Surrogate-model predictions

compound  symmetry  case  method  result
orthorhombic Si2N2O  -  Ta_int, q = +3  ML-r2SCAN  migration barrier 1.26 eV
zinc-blende AlAs  -  diffusing Zn interstitials with charge 0  surrogate r2SCAN  migration enthalpy 0.77 eV
4H-SiC  -  Sn_C with a neighbouring V_C with charge 0  ML-r2SCAN  migration barrier 6.22 eV
Ir  -  vacancy-mediated Nb_Ir (V_Ir partner), fcc  estimated r2SCAN  diffusion barrier 2.43 eV
LiTaO3  -  interstitial Br, q = -1, rhombohedral  ML-predicted HSE06  rate-limiting migration barrier 1.06 eV
bulk 2H-MoS2  -  mobile interstitial Ta carrying total charge +3  surrogate r2SCAN  kinetic barrier to long-range diffusion 1.46 eV
ZnTe  F-43m  interstitial Re atoms in charge state -1, zinc-blende  ML-predicted r2SCAN  diffusion barrier 1.12 eV
bulk hexagonal BN  -  interstitial Cd atoms in charge state 0  ML-estimated r2SCAN  migration barrier 0.06 eV
Y3Al5O12  Ia-3d  mobile interstitial Ga in charge state +3, garnet  ML-predicted HSE06  kinetic barrier to long-range diffusion 0.94 eV
ZnSe  F-43m  interstitial Mn diffusion, zinc-blende, charge +1  ML-HSE06  migration barrier 0.47 eV
Si3N4  P63/m  C atom at an interstitial site, q = -2, β-phase  ML-estimated r2SCAN  diffusion barrier 1.01 eV
GaP  -  interstitial Mn in charge state +1, zinc-blende  surrogate r2SCAN  long-range migration barrier 0.56 eV